ML estimates for possibly hypothetical materials (not calculations)

We ran ML-DFT-r2SCAN on a Pt2Sn3/CdS (0001) stack and found that its interface energy per unit area is 0.70 J m-2. We ran an ML model of a dielectric-dependent hybrid with spin–orbit coupling on the BaHf0.5Ti0.5O3/SrSnO3 interface, pseudomorphic on PbSnO3(001) (remark: this method failed a lab check) and found that its valence band discontinuity ΔEv (positive if higher in BaHf0.5Ti0.5O3) is 0.52 eV. We ran ML-DFT-r2SCAN on a (10-19)-oriented surface of cadmium silicide Cd7Si in #187 and found that its r2SCAN-calculated hydrogen adsorption energy ΔE_H is 0.17 eV. When Gd3BO6 in #36 is calculated with ML-DFT-r2SCAN, the r2SCAN-BTE orientationally averaged lattice thermal conductivity at room temperature in the isotopically pure limit is 4.3 W/m·K.